Q: What does ML-r²SCAN+rVV10 give for amorphous Al37Hf32Ti17Si14 oxide (remark: a learned potential made the glass)?
A: The formation energy is -3.36 eV/atom.

Q: What does ML-r²SCAN+rVV10 give for the (110) surface plane of AlLa$_3$Po$_6$ (space group Cmc2$_1$, no. 36)?
A: The ionization energy is 4.59 eV.